Provenance: each value below was estimated by a machine-learned model emulating the named method, and none was calculated or measured. Some random noise has been added.

Entry for the H_i defect with Hf at an interstitial site as its nearest neighbour in MgO: surrogate HSE06 binding energy (neutral pair relative to its separate neutral parts, positive if bound) = 4.48 eV.
We report the surrogate HSE06 pair dissociation energy (energy needed to split the neutral pair into isolated neutral defects) for an empty Cd lattice site and As on the Te sublattice in adjacent positions in the CdTe (F-43m) lattice as about -0.25 eV.
Here the pair dissociation energy (energy needed to split the neutral pair into isolated neutral defects) for a complex of a single P atom replacing O and an interstitial B atom at nearest-neighbour separation in SnO (P4/nmm) is given by surrogate HSE06 as about 1.4 eV.
The table lists the surrogate HSE06 defect binding energy (pair and separate parts all uncharged, positive means bound) for a pair of adjacent defects in polar orthorhombic HfO2 comprising the O vacancy and the Au-on-Hf substitution as about 5.3 eV.
Density functional theory with surrogate HSE06 puts the neutral-state binding energy for Li substituting for In and Ni at an interstitial site side by side in InGaAs2 at 1.3 eV.
For the pair stabilization energy (energy saved by combining two neutral defects into a neutral complex) for a single Co atom replacing Zn immediately neighbouring an interstitial C atom in ZnSe (F-43m), the surrogate HSE06 value is about 3.8 eV.
The surrogate HSE06 prediction for the defect-pair binding energy of anatase TiO2 containing Be on the Ti sublattice and an extra Cl atom between lattice sites as nearest neighbours (remark: all defects neutral) is 2.3 eV.
For zinc-blende ZnSe containing the Pt_i defect and Si on the Zn sublattice as nearest neighbours, the surrogate HSE06 neutral complex binding energy is about 1.92 eV.
The surrogate HSE06 defect binding energy (pair and separate parts all uncharged, positive means bound) for the nearest-neighbour pair of interstitial Cu and the Zn interstitial in zinc-blende GaSb is 0.1 eV.
Q: What is the surrogate HSE06 neutral-pair binding energy (positive when the pair is more stable than its separate neutral parts) for Cl on the O sublattice and Fe substituting for Be in adjacent positions in the wurtzite BeO lattice? A: about 1.82 eV.
The surrogate HSE06 functional places the association energy (energy released on pairing, with all species neutral) for a complex of the Co_i defect and the Ni_Hf substitutional defect at nearest-neighbour separation in HfSiO4 (I41/amd) at 7.97 eV.
In this work, the binding energy (energy released when two neutral defects form a neutral pair) for substitutional Ni on the Ti site directly beside one Ga atom in place of a host Ti atom in anatase TiO2 at the surrogate HSE06 level is 0.3 eV.
For wurtzite GaN containing Bi substituting for Ga and C at a site normally held by N as nearest neighbours, the surrogate HSE06 binding energy (separated minus paired, all defects neutral) is 4.0 eV.
The surrogate HSE06 data give the neutral complex binding energy for the Y monovacancy paired with a single C atom replacing O at nearest-neighbour distance in bixbyite Y2O3 as 4.85 eV.
